Estimated by a model fitted to DFT

Compound; Space group; System; Functional; Remark; (2+/+) charge transition level above the VBM [eV]
CuAu-I ordered InGaAs2; P-4m2; vacancy of As next to interstitial vanadium (V, which isn't a vacancy), an ordered alloy; surrogate DFT-HSE06; shallow levels aren't counted; 0.35
zinc-blende GaAs; F-43m; C on Ga's site next to Ta on Ga's site; ML-DFT-HSE06; shallow levels aren't counted; 0.59